{"formula": "Sr4Bi2O", "sg": "I4mm", "case": "neutral O vacancy, O-rich", "xc": "ML-r2SCAN+U", "formation energy [eV]": 6.48}
{"formula": "LaCuMg2S4", "sg": "#63", "case": "neutral S vacancy, S-rich conditions", "xc": "ML-r2SCAN meta-GGA", "formation energy [eV]": 3.68}
{"formula": "Na5PuO6", "sg": "#12", "case": "neutral Pu vacancy, Pu-rich conditions", "xc": "ML-r2SCAN meta-GGA", "formation energy [eV]": 14.57}
{"formula": "TlCuZnGeTeS3", "sg": "#1", "case": "neutral Cu vacancy, Cu-rich conditions", "xc": "ML-r2SCAN meta-GGA", "formation energy [eV]": 0.70}
{"formula": "SrY3CuIr3Ge4", "sg": "C2/m", "case": "neutral Cu vacancy, Cu-rich", "xc": "ML-r2SCAN meta-GGA", "formation energy [eV]": 1.01}
{"formula": "YScB4", "sg": "Immm", "case": "neutral Sc vacancy, Sc-rich", "xc": "ML-r2SCAN meta-GGA", "formation energy [eV]": 4.96}
{"formula": "Zr2VRh", "sg": "#225", "case": "neutral vanadium vacancy, V-rich conditions", "xc": "ML-r2SCAN meta-GGA", "formation energy [eV]": 1.04}
{"formula": "Hf2Ti2AsC3", "sg": "#156", "case": "neutral C vacancy, C-rich conditions", "xc": "ML-r2SCAN meta-GGA", "formation energy [eV]": 1.61}
{"formula": "Ti2InN MAX phase", "case": "neutral N vacancy, N-rich conditions", "xc": "ML-r2SCAN meta-GGA", "formation energy [eV]": 4.65}
{"formula": "Ga5Si4", "sg": "#139", "case": "neutral Si vacancy, Si-rich conditions", "xc": "ML-r2SCAN meta-GGA", "formation energy [eV]": 0.21}
{"formula": "Mg2Ti6WN9", "sg": "#160", "case": "neutral N vacancy, N-rich conditions", "xc": "ML-r2SCAN meta-GGA", "formation energy [eV]": 1.18}
{"formula": "YBi12O20", "sg": "#197", "case": "neutral O vacancy, O-rich conditions", "xc": "ML-r2SCAN meta-GGA", "formation energy [eV]": -0.34}
{"formula": "ZnPtS2", "sg": "#115", "case": "neutral S vacancy, S-rich conditions", "xc": "ML-r2SCAN meta-GGA", "formation energy [eV]": 3.06}
{"formula": "Al2(SeO4)3 (aluminum selenate)", "sg": "#148", "case": "neutral O vacancy, O-rich conditions", "xc": "ML-r2SCAN meta-GGA", "formation energy [eV]": 1.43}
{"formula": "ScRh2Tl", "sg": "#225", "case": "neutral Rh vacancy, Rh-rich conditions", "xc": "ML-r2SCAN meta-GGA", "formation energy [eV]": 0.86}
{"formula": "Nb4VW5", "sg": "#123", "case": "neutral vanadium vacancy, V-rich conditions", "xc": "ML-r2SCAN meta-GGA", "formation energy [eV]": 3.45}